Q: What does ML-r²SCAN give for a dilute Al solute in bcc tantalum metal?
A: The heat of solution from its element is -0.41 eV.

Q: What does an ML model of the study of adsorption in HSE06+D4 (starting from r2SCAN+rVV10's structures) give for tetragonal Mo₅GeSi₂ (001) (I4/mcm)?
A: The adsorption energy of H by HSE06+D4 is -0.86 eV.

Task: estimate the ML-r2SCAN+rVV10 with HSE06 band edges result for P4/mmm CuAu(001) on Pm-3m KZnF3(100) (remark: this method failed a lab check).
Answer: electron barrier 2.09 eV

Q: What does ML-r²SCAN give for cubic silver(I) phosphate (310) (P4̄3n) (from the bulk band edges)?
A: The ionization potential is 5.85 eV.

Q: What does ML-HSE06 + spin-orbit coupling give for the GaAsP (P content 12.5%)/InGaP (In content 37.5%) interface, strained to GaAs (001) (remark: this method failed a lab check)?
A: The hole barrier from the first layer into the second is 0.39 eV.

Task: estimate the ML-HSE06 + spin-orbit coupling result for the In₀.₃₁₂₅Ga₀.₆₈₇₅As₀.₅Sb₀.₅/ZnMgSe (Zn content 43.75%) interface, strained to GaAs (001) (remark: this method failed a lab check).
Answer: electron barrier from the first layer into the second 0.29 eV

Q: What does ML-GGA-PBEsol give for orthorhombic Zn₂Tl (210) (Pnma)?
A: The work function is 4.03 eV.

Q: What does ML-r²SCAN give for tetragonal Ba₂SrO₄ (001) (I4/mmm)?
A: The surface energy is 0.39 J/m².

Task: estimate the ML-HSE06 on a learned potential's paths result for O migration by the vacancy mechanism in K3BrClO (R-3c) (charge: -2, path: the easiest).
Answer: migration barrier 1.01 eV

Q: What does ML-r2SCAN with hybrid band edges give for amorphous Ge0.7Al0.3O1.85 on GaN (remark: a learned potential made the glass; this method failed a lab check)?
A: The electron barrier is 1.46 eV.

Task: estimate the ML-r2SCAN+rVV10 result for the scheelite-structured SrMoO₄ (001)–CuPd (110) interface (remark: this method failed a lab check).
Answer: work of separation 0.75 J/m²

Task: estimate the ML-r²SCAN result for triclinic Na₂Pr₆Zr₃S₁₆ (P1).
Answer: energy of formation -2.10 eV per atom

Task: estimate the ML-r2SCAN+rVV10 with HSE06 band edges result for a TiC (100) contact to 1L-α-In₂Se₃ (tetrahedral In down) (remark: this method failed a lab check).
Answer: electron barrier 0.55 eV

Q: What does ML-HSE06 + spin-orbit coupling give for the InGaAs (In content 81.25%)/Al₀.₇₅Ga₀.₂₅As₀.₃₇₅Sb₀.₆₂₅ interface, strained to MgS₀.₆₂₅Se₀.₃₇₅ (110) (remark: this method failed a lab check)?
A: The electron barrier from the first layer into the second is 0.72 eV.

Q: What does ML-r2SCAN+U give for rhombohedral ZnNi₂WO₆ (R3)?
A: The mean electron mass is 3.5 electron masses.

Q: What does ML-r2SCAN+rVV10 with HSE06 band edges give for As vacancy in CuGa3As2Te2 (P-4m2) (in the growth that favours it most) (remark: further charges may be stable)?
A: The formation energy with Fermi level in mid gap is 2.69 eV.

Q: What does ML-r2SCAN with HSE06's shift give for amorphous Bi57La25Nb18 oxide (remark: a learned potential made the glass; this method failed a lab check)?
A: The predicted Tauc gap is 3.44 eV.

Q: What does ML-r²SCAN give for orthorhombic Pt₂TiAl (Pmmn)?
A: The predicted band gap is 0.00 eV.

Task: estimate the ML-r2SCAN+rVV10 result for monoclinic KSbS₂ (111) (C2/c).
Answer: surface energy 0.30 J/m²

Task: estimate the ML-LDA result for orthorhombic cupric sulfide (001) (Pmmn).
Answer: work function 5.63 eV

Task: estimate the ML model of a dielectric-dependent hybrid + spin-orbit coupling result for the SrHfO₃/LaSc₀.₇₅Lu₀.₂₅O₃ interface, strained to SrHfO₃ (001) (remark: this method failed a lab check).
Answer: electron barrier from the first layer into the second 0.41 eV

Task: estimate the ML-r²SCAN result for orthorhombic Ti₁₁Al₅GeC₃ (Cmmm).
Answer: shear modulus 98 GPa

Q: What does ML-HSE06 give for LiFeTe2 (Cm)?
A: The predicted band gap is 1.18 eV.

Task: estimate the ML-r²SCAN result for rhombohedral Yb₂Al₃Sn (R3̄m).
Answer: energy of formation -0.51 eV per atom